Estimated by a model fitted to DFT

With estimated r2SCAN, we obtain for Ba migration by the vacancy mechanism in SiC (F-43m) (3C, on Si's site, paired with a vacancy of Si, charge +2) a migration barrier of 5.63 eV.

With ML-estimated HSE06, we obtain for the (Sr<sub>Ga</sub> + Na<sub>Ga</sub>) complex in wurtzite gallium(III) nitride a binding energy (positive if they attract) (between neutral defects) of 1.06 eV.

Calculations on I diffusing interstitially in θ-aluminium oxide (charge state +1) with ML-estimated r2SCAN yield a migration barrier of 0.36 eV.

With ML-HSE06, we obtain for Nb on Mg's site next to interstitial O in MgO (Fm-3m) (remark: shallow levels aren't counted) a transition level above valence band (+1/0) of 4.06 eV.